# Surrogate-model predictions for known or invented materials (not calculations)

N6Pt5Cu (Cmmm, #65) by ML-r2SCAN -> luminous transmittance T_lum for a 10 nm thin film 31 %
In4WBi2 (I4/mcm) by ML-r2SCAN -> total DOS at the Fermi energy 0.52 per eV per atom
WTc2O7 (tungsten technetium oxide) (I-4m2, #119) by ML-r2SCAN+U shifted to the HSE06 gap -> long-wavelength limit of the optical refractive index n_∞ 2.7
LaRu2As2 (lanthanum ruthenium arsenide) (I4/mmm, #139), neutral La monovacancy, lanthanum-rich environment by ML-r2SCAN -> formation energy before relaxation 3.8 eV
Pu7NiSb24S48 (Cm, #8) by ML-r2SCAN+rVV10 -> J_s 0.14 T
Sr3Nb2Te8 (strontium niobium telluride) (R-3m, #166), temperature: 300 K by ML-r2SCAN -> κ-weighted median phonon speed 1.3 km/s
Y3Al2F20 (yttrium aluminum fluoride) (Fdd2, #43) by ML-r2SCAN and HSE06 -> largest piezoelectric energy harvesting (PEH) figure of merit 0.3 GPa
Li12Zn11AuIn12Se36 (Cm) by ML-r2SCAN+rVV10 -> total DOS at the Fermi energy 0.15 per eV per atom
Cu3Au(111) on K-ended KMgF3(001) (cubic perovskite structure) by ML-r2SCAN+rVV10 (remark: this method failed a lab check) -> work of adhesion W_ad (at most 2γ_metal) 0.33 J/m2
SrScOAs (P-1, #2) by ML-r2SCAN -> zero-point energy 42 meV/atom
Pt3W2Se3S4 (Amm2, #38) by ML-r2SCAN+rVV10 -> ħω of the lowest plasmon 20 eV
Cr12Se5 (R32) by ML-r2SCAN -> reflectance at a wavelength of 550 nm 47 %